Approximate values from a learned model for real and hypothetical materials (not calculations).

With ML-r2SCAN+rVV10, we obtain for Zn(0001) on ZrC(110) (rock salt structure) (remark: this method failed a lab check) a work of separation of 2.93 J/m². With ML-r2SCAN+rVV10, we obtain for RuAl(110) on RuO2(110) (rutile structure) (remark: this method failed a lab check) a work of separation of 2.76 J/m². With ML-r2SCAN+rVV10, we obtain for a film of Ce (001) on ZrO<sub>2</sub> (210) (polar orthorhombic hafnia type) (remark: this method failed a lab check) a work of separation of 1.75 J/m². With ML-r2SCAN+rVV10, we obtain for Au(001) on O-ended PdCoO2(0001) (delafossite structure) (remark: this method failed a lab check) a work of separation of 2.02 J/m².